Values estimated by a neural network for possibly hypothetical materials.

Al3Sc(111) on LaInO3(010) (orthorhombic perovskite structure) / ML-r2SCAN+rVV10 with HSE06 band edges / ΦBn 1.13 eV
cubic LiAuLa2 (110) (Fm-3m) / ML-r²SCAN / γ_surf 0.73 J/m^2
cubic LiBr(100)/orthorhombic Sr2PdO3(101) heterojunction / ML-r2SCAN+rVV10 with HSE06 band edges / hole barrier from LiBr into Sr2PdO3 -1.63 eV
B6As (Cmcm), at 300 K / ML-r2SCAN+rVV10 / lattice contribution to thermal conductivity in the isotopically pure limit 129 W/(m K)